3C-SiC–Ge0.6Mg0.4O1.6 interface by ML-r²SCAN with hybrid band edges (remark: a learned potential made the glass; this method failed a lab check) => conduction band discontinuity (insulator relative to the semiconductor) 1.30 eV
zirconium vanadium oxide ZrV4O12 (R-3) by ML-r²SCAN+U => effective mass of holes 8.1 m0
amorphous B52W40P8 oxide by ML-r²SCAN+rVV10 (remark: a learned potential made the glass) => ΔE_form -2.31 eV per atom
amorphous Ge54Al30Si16 oxide by ML-r²SCAN with HSE06's shift (remark: a learned potential made the glass; this method failed a lab check) => predicted Tauc optical gap 4.78 eV
Ba4SrSb3O12 (P6/mmm) by ML-r2SCAN => predicted energy gap 0.00 eV
amorphous Hf57Mo25Si10Ca8 oxide by ML-r²SCAN+rVV10 (remark: a learned potential made the glass) => Young's modulus 96 GPa
Fm-3m TiN(100) on Fm-3m RaF2(111) by ML-r²SCAN+rVV10 with HSE06 band edges (remark: this method failed a lab check) => n-type SBH 1.24 eV
barium gold chromium sulfide BaAu2CrS4 (I222) by ML-r2SCAN => average electron effective mass 1.77 m0